ML-r²SCAN+rVV10 predicts that As2H40N2O16Se6 (P-1) has a mh of 10.3 m0.

ML-r²SCAN+U predicts that AlGaNi6O9 (P21/c) has a mh of 2.18 m0.

ML-r²SCAN+U predicts that CoNbO6Zr (P42nm) has a mh of 3.6 m0.

ML-r²SCAN+rVV10 predicts that Ga2Mg2N5P (Imm2) has a mh of 1.22 m0.

ML-r2SCAN predicts that CaF6Mo (R-3) has a mh of 19.6 m0.

ML-r2SCAN predicts that CuMoO4 (P2/c) has a mh of 3.8 m0.

ML-r²SCAN+U predicts that Mg4NdNi7O16 (P21) has a mh of 5.4 m0.

ML-r2SCAN gives CdHgS5SnZn (Pmm2) a mh of 0.80 m0.

ML-r²SCAN+rVV10 gives Cl6K2RbTl3 (C2/m) a mh of 3.07 m0.

ML-r²SCAN+rVV10 gives Gd7I12Ru (R-3) a mh of 2.83 m0.

ML-r²SCAN+rVV10 predicts that In2S4Se21Zn15 (P21) has a mh of 1.58 m0.

ML-r²SCAN+rVV10 predicts that C15H15NO3S (P-1) has a mh of 10.3 m0.

ML-r2SCAN gives CaPZn (Pbca) a mh of 0.50 m0.

ML-r2SCAN predicts that As4CsEuO12 (P21/c) has a mh of 23.6 m0.

ML-r²SCAN+rVV10 gives CdHO4Rb2Sb (P-1) a mh of 6.9 m0.

ML-r2SCAN gives F6O10Sn13 (C2/c) a mh of 2.21 m0.

ML-r²SCAN+rVV10 gives Ac3Rb4S8Y (R-3m) a mh of 1.52 m0.

ML-r²SCAN+rVV10, without spin-orbit coupling, averaged at 300 K, over all directions predicts that As4Cd3Ga12S3Sb8 (P1) has an average effective mass of holes of 0.323 m0.

ML-r²SCAN+U gives CrO7TlV2 (P2/c) a mh of 9.3 m0.

ML-r²SCAN+U gives GeMnO5Sr (Pnnm) a mh of 3.5 m0.

ML-r2SCAN predicts that BiMoNaO5 (C2/c) has a mh of 1.22 m0.

ML-r²SCAN+rVV10 gives CsPrZnTe3 (Cmcm) a mh of 0.51 m0.

ML-r²SCAN+rVV10 gives BrCs2I7TeYb2 (Pmmn) a mh of 14.9 m0.

ML-HSE06 with spin-orbit coupling where it matters, averaged at 300 K, over all directions predicts that Ag2AsPSe4 (P1) has a HSE06 mean hole effective mass mh* of 0.96 m0.

ML-r2SCAN predicts that Li3Cd2NbO6 (Fddd) has a mh of 1.79 m0.

ML-r2SCAN predicts that Cs3Sr2NpO6 (C2/m) has a mh of 25.0 m0.

ML-r2SCAN predicts that Cl18Cs2PbTa6 (R-3) has a mh of 6.7 m0.

ML-r²SCAN+rVV10, averaged at 300 K predicts that AlF5Tl2 (P4/mmm) has an average effective mass of holes of 1.34 m0.

ML-r²SCAN+rVV10 predicts that Ba3PH13C13S2O16 (P21) has a mh of 8.3 m0.

ML-r2SCAN predicts that C4H6Mn2O6 (P21/c) has a mh of 12.9 m0.

ML-r2SCAN gives AgBiS2 (P3121) a mh of 1.04 m0.

ML-r²SCAN+rVV10 predicts that Br6MoPb (C2/m) has a mh of 1.39 m0.